* O5 Y2 Zr1 (001) surface (space group Pnma): ML-r2SCAN IP 6.58 eV
* Ce1 Li16 O16 Pu3 (1̄11) surface (space group P1̄): ML-r2SCAN IP 3.26 eV
* PSeS (space group C2/m), (11-2) surface: ML-r²SCAN+rVV10 IP 5.31 eV
* Cs1 Nb1 O8 P2 (010) surface (space group P2₁/c): ML-r²SCAN+rVV10 IP 6.78 eV
* B3 O6 Sb1 (100) surface (space group P2₁3): ML-r2SCAN IP 7.50 eV
* Sr2Ca2GeTe2 (space group Fdd2), (110) surface: ML-r2SCAN IP 3.44 eV
* B2 Sn1 Te4 (201) surface (space group I422): ML-r2SCAN IP 4.97 eV
* K2Se2S (space group Pmn21), (110) surface: ML-r2SCAN IP 4.10 eV
* CsScSn2F8 (space group P-1), (102) surface: ML-r2SCAN IP 6.13 eV
* Gd6 Mo1 O12 (145̄0) surface (space group R3̄): ML-r2SCAN IP 5.23 eV
* Ga2 Ge1 Se4 (150) surface (space group Cccm): ML-r2SCAN IP 5.85 eV
* B3 Ho2 K3 O9 (100) surface (space group P2₁/c): ML-r2SCAN (remark: 4f levels left out) IP 4.43 eV
* ZnRh2O4 (space group Fd-3m), (111) surface: ML-r2SCAN IP 4.09 eV
* Fe1 O7 Sc3 (011) surface (space group C222₁): ML-r2SCAN IP 6.52 eV
* Gd2O2S (space group P-3m1), (01-11) surface: ML-r2SCAN IP 5.35 eV
* Au1 Mg1 O3 Y1 (010) surface (space group C2/m): ML-r2SCAN IP 4.39 eV